Surrogate-model predictions

{"formula": "hexagonal molybdenum phosphide (101̄1) on an orthorhombic CaTi₂O₄ (010) substrate", "xc": "ML-r²SCAN+rVV10", "ideal work of separation [J/m^2]": 2.24}
{"formula": "hexagonal palladium monotelluride (0001) on a tetragonal magnesium fluoride (110) substrate", "xc": "ML-r²SCAN+rVV10", "remark": "this method failed a lab check: work of separation", "ideal work of separation [J/m^2]": 0.24}
{"formula": "orthorhombic hafnium pentatelluride (010) on a cubic niobium (111) substrate", "xc": "ML-r²SCAN+rVV10", "ideal work of separation [J/m^2]": 2.11}
{"formula": "hexagonal molybdenum phosphide (101̄1) on an orthorhombic diniobium carbide (201) substrate", "xc": "ML-r²SCAN+rVV10", "ideal work of separation [J/m^2]": 3.89}
{"formula": "orthorhombic calcium zirconate (001) on a cubic potassium zinc fluoride (110) substrate", "xc": "ML-r²SCAN+rVV10", "ideal work of separation [J/m^2]": 2.15}
{"formula": "orthorhombic Bi₂TeO₆ (010) on a tetragonal silver pertechnetate (001) substrate", "xc": "ML-r²SCAN+rVV10", "ideal work of separation [J/m^2]": 0.84}
{"formula": "magnesium titanate (0001) with a lead (111) overlayer", "xc": "ML-r²SCAN+rVV10", "remark": "this method failed a lab check: a work of adhesion's change between two substrates", "ideal work of separation [J/m^2]": 0.54}
{"formula": "cubic cobalt monosilicide (100) on a hexagonal dihafnium sulfide (101̄0) substrate", "xc": "ML-r²SCAN+rVV10", "ideal work of separation [J/m^2]": 2.66}
{"formula": "orthorhombic dicobalt silicide (100) on a cubic rubidium hexachloroplatinate (100) substrate", "xc": "ML-r²SCAN+rVV10", "remark": "this method failed a lab check: work of separation", "ideal work of separation [J/m^2]": 0.77}
{"formula": "orthorhombic ditungsten carbide (101) on a trigonal platinum ditelluride (0001) substrate", "xc": "ML-r²SCAN+rVV10", "ideal work of separation [J/m^2]": 2.23}
{"formula": "I41/amd ZrSiO4(110) on Fm-3m KCl(100)", "xc": "ML-r²SCAN+rVV10", "ideal work of separation [J/m^2]": 0.39}
{"formula": "I4/m Nb4N5(001) on Pnma ZrGe(010)", "xc": "ML-r²SCAN+rVV10", "ideal work of separation [J/m^2]": 2.26}
{"formula": "tungsten (110) (Im3̄m) on a hexagonal Ti₂InN (101̄0) substrate", "xc": "ML-r²SCAN+rVV10", "ideal work of separation [J/m^2]": 2.48}
{"formula": "cubic sodium (100) on a cubic YPd₃ (110) substrate", "xc": "ML-r²SCAN+rVV10", "ideal work of separation [J/m^2]": 1.76}
{"formula": "cubic iridium (110) on a hexagonal lutetium (0001) substrate", "xc": "ML-r²SCAN+rVV10", "ideal work of separation [J/m^2]": 5.62}
{"formula": "cubic MgAg (110) on a cubic rhodium (111) substrate", "xc": "ML-r²SCAN+rVV10", "ideal work of separation [J/m^2]": 3.48}
{"formula": "rhombohedral molybdenum disulfide (0001) on a tetragonal cadmium germanium arsenide (110) substrate", "xc": "ML-r²SCAN+rVV10", "ideal work of separation [J/m^2]": 0.26}
{"formula": "cubic rhodium (111) on a cubic HfW₂ (111) substrate", "xc": "ML-r²SCAN+rVV10", "ideal work of separation [J/m^2]": 6.15}
{"formula": "orthorhombic dimolybdenum carbide (010) on a trigonal tantalum hemicarbide (0001) substrate", "xc": "ML-r²SCAN+rVV10", "ideal work of separation [J/m^2]": 5.33}
{"formula": "Fm-3m InTe(111) on R-3m RbLaO2(10-14)", "xc": "ML-r²SCAN+rVV10", "remark": "this method failed a lab check: work of separation", "ideal work of separation [J/m^2]": 0.52}
{"formula": "cubic magnesium ditelluride (100) on a cubic rubidium bromide (110) substrate", "xc": "ML-r²SCAN+rVV10", "ideal work of separation [J/m^2]": 0.23}
{"formula": "Pm-3m YMg(111) on Fd-3m NdMg2(111)", "xc": "ML-r²SCAN+rVV10", "ideal work of separation [J/m^2]": 1.87}
{"formula": "rhombohedral titanium(III) oxide (0001) on a tetragonal hafnium dihydride (101) substrate", "xc": "ML-r²SCAN+rVV10", "ideal work of separation [J/m^2]": 1.63}
{"formula": "cubic niobium nitride (100) on a tetragonal trinickel phosphide (110) substrate", "xc": "ML-r²SCAN+rVV10", "ideal work of separation [J/m^2]": 2.43}